Neural-network predictions for real and hypothetical materials:

With ML-r2SCAN, we obtain for the La₅Si₃/GaN(0001̄) interface an interface energy of 0.30 J/m². Calculations on ZrH on Ga2AsP(110) with ML-r2SCAN yield an interface energy of -0.45 J/m². With ML-r2SCAN, we obtain for the Gd₃Si₅/β-Ga₂O₃(100) interface an interface energy of -2.90 J/m². With ML-r2SCAN, we obtain for the Nb₃Sn/AlP(001) interface an interface energy of 0.71 J/m². Calculations on ZrN on ZnTe(110) with ML-r2SCAN yield an interface energy of 1.27 J/m². With ML-r2SCAN, we obtain for the YSn₃/diamond(110) interface an interface energy of 3.77 J/m². With ML-r2SCAN, we obtain for the ScRe₂/CdSe(0001̄) interface an interface energy of -0.15 J/m². Calculations on TaIr on InAlAs2(001) with ML-r2SCAN yield an interface energy of 1.19 J/m². Calculations on the Ni₃Sb/c-BN(110) interface with ML-r2SCAN yield an interface energy of 3.52 J/m². With ML-r2SCAN, we obtain for the Eu/AlGaN₂(101̄0) interface an interface energy of -0.15 J/m². Calculations on the YIr/InAlP₂(001) interface with ML-r2SCAN yield an interface energy of -0.50 J/m². Calculations on LaNi3 on β-Ga2O3(100) with ML-r2SCAN yield an interface energy of -2.54 J/m². With ML-r2SCAN, we obtain for the LaSi/α-Ga₂O₃(0001) interface an interface energy of -4.50 J/m². With ML-r2SCAN, we obtain for Mg2Er on AlN(10-10) an interface energy of 1.11 J/m². With ML-r2SCAN, we obtain for ZrIr3 on c-BN(001) an interface energy of 3.76 J/m². With ML-r2SCAN, we obtain for the ScAg₄/InP(100) interface an interface energy of 0.08 J/m². Calculations on the NbRh₃/Cd₂SeTe(001) interface with ML-r2SCAN yield an interface energy of 0.99 J/m². With ML-r2SCAN, we obtain for the NbB₂/ZnO(0001̄) interface an interface energy of -0.64 J/m². Calculations on the ZrRu₂/4H-SiC(0001) interface with ML-r2SCAN yield an interface energy of 0.88 J/m². Calculations on the YIr₂/AlGaN₂(0001̄) interface with ML-r2SCAN yield an interface energy of 1.29 J/m². With ML-r2SCAN, we obtain for LaCu2 on GaN(000-1) an interface energy of 0.37 J/m². With ML-r2SCAN, we obtain for FeGe on diamond(001) an interface energy of 4.03 J/m². Calculations on the ZrGa₂/diamond(100) interface with ML-r2SCAN yield an interface energy of 3.91 J/m². Calculations on VZn3 on ZnS(001) with ML-r2SCAN yield an interface energy of 0.96 J/m².